Machine-learning estimates, not calculations

Compound & Symmetry & System & Theory & Hopping barrier for long-range diffusion [eV] \\
\hline
SiC & P63mc & migration of interstitial Ta, 4H, charge +2 & estimated r2SCAN & 2.14 \\